Estimates from a network trained on simulations for possibly hypothetical materials:

Q: What does ML-r2SCAN with HSE06's shift give for amorphous titanium silicon calcium oxynitride (Si/(Ti+Si+Ca) = 0.16, Ca/(Ti+Si+Ca) = 0.15, N/(N+O) = 0.32) (remark: a learned potential made the glass; this method failed a lab check)?
A: The estimated E_g (Tauc) is 3.36 eV.

Task: estimate the ML-r2SCAN with HSE06's shift result for amorphous Al0.43Hf0.27Sc0.23Si0.07O1.67 (remark: a learned potential made the glass; this method failed a lab check).
Answer: estimated E_g (Tauc) 5.80 eV

Q: What does ML-r2SCAN with HSE06's shift give for amorphous Ti0.47Ta0.36Nb0.17O2.265 (remark: a learned potential made the glass; this method failed a lab check)?
A: The estimated E_g (Tauc) is 4.18 eV.

Task: estimate the ML-r2SCAN with HSE06's shift result for amorphous Si0.56Ca0.29Ge0.15O1.71 (remark: a learned potential made the glass; this method failed a lab check).
Answer: estimated E_g (Tauc) 5.78 eV